ML-DFT-r2SCAN gives amorphous Si77Mg23 oxide (remark: a learned potential made the glass) a formation energy E_f of -2.91 eV per atom. ML-r²SCAN+rVV10 predicts that CuAu(101) on B-ended HfB2(0001) (aluminium diboride structure) (remark: this method failed a lab check) has an ideal work of separation (W_sep) of 3.29 J m-2. ML-r²SCAN+rVV10 predicts that amorphous Hf58Nb42 oxide (remark: a learned potential made the glass) has a Young's modulus of elasticity of 113 GPa. ML-DFT-r2SCAN predicts that orthorhombic V-Mo-Co-Pd compound VMoCoPd in Pmmm has an estimated Eg of 0.00 eV. ML-DFT-r2SCAN gives Ac2Hg2Sn3 in Cmmm a modulus of elasticity in shear of 24.0 GPa. ML-r²SCAN+rVV10 gives bilayer YO(OH) (remark: this method failed a lab check) an interfacial work of separation of 0.671 J m-2. ML-DFT-r2SCAN predicts that tetragonal Mg-Pd-In-Sn compound Mg2Pd4In2Sn in I4/mmm has a bulk modulus of 106 GPa. ML-DFT-r2SCAN gives tetragonal Pr3Ge6N11 in P4bm (remark: without LO-TO splitting) a highest Γ-point phonon frequency of 962 cm^-1.